Estimated by a model fitted to DFT

Pnnm In4Se3(010) on Fm-3m Li2Se(110); surrogate r2SCAN+rVV10; W_sep 0.39 J m-2
Fm-3m VN(100) on P63/mmc K3Sb(10-10); surrogate r2SCAN+rVV10 (remark: this method failed a lab check: work of separation); W_sep 0.32 J m-2
monoclinic Nb2Se(001)/α-CaF2(111); surrogate r2SCAN+rVV10 (remark: this method failed a lab check: work of separation); W_sep 0.57 J m-2
tetragonal TaRu(101)/hexagonal zirconium diboride (11-20); surrogate r2SCAN+rVV10; W_sep 4.6 J m-2